Estimates for ideal, clean interfaces

| crystal | functional | remark | work of separation [J m⁻²] |
|---|---|---|---|
| Fm-3m YP(100) on Cmcm ScSi(001) | ML-r2SCAN+rVV10 | - | 1.13 |
| Pbam Ti9Se2(100) on Cmc21 Rb2Se3(110) | ML-r2SCAN+rVV10 | this method failed a lab check: work of separation | 1.98 |
| Sr2Nb5O9(001) (P4/mmm) grown on CaMg2Sb2(0001) (P-3m1) | ML-r2SCAN+rVV10 | this method failed a lab check: work of separation | 1.25 |
| NiAl(110) (Pm-3m) grown on CaHBr(001) (P4/nmm) | ML-r2SCAN+rVV10 | this method failed a lab check: work of separation | 0.23 |
| HoMg(100) (Pm-3m) grown on HfSi(210) (Pnma) | ML-r2SCAN+rVV10 | - | 2.53 |
| Pt3Te4(0001) (R-3m) grown on CdS(10-10) (P6_3mc) | ML-r2SCAN+rVV10 | this method failed a lab check: work of separation | 0.46 |
| FeCo(110) (Pm-3m) grown on ScAlN2(110) (Pmc2_1) [wurtzite (10-10)] | ML-r2SCAN+rVV10 | this method failed a lab check: work of separation | 2.24 |
| FePt(101) (P4/mmm) grown on MoP(10-10) (P-6m2) | ML-r2SCAN+rVV10 | - | 3.37 |
| I4/mmm Ca4As2O(001) on F-43m InAs(110) | ML-r2SCAN+rVV10 | - | 0.55 |
| Fe3Si(110) (Fm-3m) grown on CsPbBr3(010) (Pnma) | ML-r2SCAN+rVV10 | this method failed a lab check: work of separation | 0.92 |
| VH2(111) (Fm-3m) grown on Nb3Sn(110) (Pm-3n) | ML-r2SCAN+rVV10 | - | 3.62 |
| Cr5B3(112) (I4/mcm) grown on MoP(10-10) (P-6m2) | ML-r2SCAN+rVV10 | - | 4.12 |